Estimates, from a fitted model

Columns: ML-estimated Vickers hardness H_V [GPa]; ML-estimated Debye temperature [K]; ML-estimated room-temperature thermal conductivity [W/(m K)]; ML-estimated formation energy [eV/atom]
GaLa = 2.75 248 6.2 -0.66
FeTi3 (Pm-3n, no. 223) = 5.8 398 11.5 -0.14
Al2Ir = 9.4 413 51 -0.83
YBPd3 = 5.2 285 28.0 -0.71
Ta0.56Nb0.44C = 16.1 656 49.7 -0.75
ZrCo2Si = 11.1 448 21.4 -0.67
Rh3B = 7.6 369 20.1 -0.23
Mn17Al8Cr17Co17Cu8Pt33 = 3.62 340 13.4 -0.37
ScRh3B0.84C0.16 = 9.5 400 20.2 -0.73
SiGe2V5 = 10.1 539 5.2 -0.51
Sn1.17In0.2Lu0.55Pt = 4.87 211 18.4 -0.83
HoGa5 = 3.40 290 21.1 -0.38
Fe0.75Ni0.25As = 7.1 398 3.49 -0.26
Hf3Sb = 5.3 184 6.7 -0.52
Sr2Ba2B6O13 = 4.77 347 2.43 -3.03
AgLi4Pt = 1.64 252 79 -0.32
KHoTe4 = 1.39 176 1.06 -1.04
Co0.7Pd0.3 = 1.87 393 87 -0.02
Er2Ti2V9Ni3 = 6.0 347 11.7 -0.15
SrCdGe = 2.39 246 1.67 -0.49
Li3P0.97As0.03O4 = 3.88 662 4.41 -2.70
Fe2Hf0.2Zr0.8 = 8.7 416 14.9 -0.27
Ga2Ni2TeSe3 = 3.19 225 3.03 -0.52
Mn2PtGa = 4.09 272 8.9 -0.44